Surrogate-model predictions

## hafnon, HfSiO4, Cl at an interstitial site in the first coordination shell of an extra N atom between lattice sites
estimated HSE06 results
binding energy (positive if they attract) (Cl_i(+1) + N_i(+2) → Cl_i–N_i(+3)): -0.19 eV

## wurtzite GaN (P63mc), 1NN complex of a single Ca atom replacing Ga with C on the N sublattice
ML-HSE06 results
binding energy evaluated at the valence band's top: 3.26 eV

## silicon, N on Si's site next to interstitial Li
ML-HSE06 results
neutral complex dissociation energy: 1.45 eV

## monoclinic ZrO2, Hf-on-Zr substitution with the Cl interstitial as its nearest neighbour
surrogate HSE06 results
binding energy in the neutral charge state: 0.03 eV